These calculated values have been blurred a little, so none is exact

Q: What does approximate HSE06 give for Ga on Mg's site next to N on O's site in MgO (Fm-3m)?
A: The (+2/+1) defect level above the top of the valence band is 0.82 eV.

Q: What does approximate HSE06 give for Ga-site Al next to a Ga monovacancy in GaN?
A: The (−2/−3) defect level above the top of the valence band is 1.8 eV.

Task: estimate the approximate HSE06 result for N on O's site next to Ti on Hf's site in monoclinic HfO2 (P21/c).
Answer: (+3/+2) defect level above the top of the valence band 1.62 eV

Task: estimate the approximate HSE06 result for O-site C next to Zr-site Ga in monoclinic ZrO2 (P2_1/c).
Answer: (+1/−3) defect level above the top of the valence band 3.83 eV

Q: What does approximate HSE06 give for La-site Sr next to La-site Sr in rhombohedral AlLaO3 (R-3c) (remark: the host may rearrange around Sr_La–Sr_La(+1))?
A: The (+1/0) defect level above the top of the valence band is 0.2 eV.

Task: estimate the approximate HSE06 result for Si-site C next to the H interstitial in beta-Si3N4.
Answer: (+1/−1) defect level above the top of the valence band 2.65 eV

Task: estimate the approximate HSE06 result for a vacancy of Ca next to a vacancy of F in CaF2 (Fm-3m).
Answer: (−1/−2) defect level above the top of the valence band 8.95 eV

Task: estimate the approximate HSE06 result for Hf-site Ga next to Hf-site Ta in ordered Hf0.5Zr0.5O2 (Pc) (chemically ordered alloy) (remark: some electrons of Ga_Hf–Ta_Hf(-4) may be the host's own; some electrons of Ga_Hf–Ta_Hf(-5) may be the host's own; Ga_Hf–Ta_Hf(-5) may not be converged; the host may rearrange around Ga_Hf–Ta_Hf(-5); the host may rearrange around Ga_Hf–Ta_Hf(-4)).
Answer: (−4/−5) defect level above the top of the valence band 5.01 eV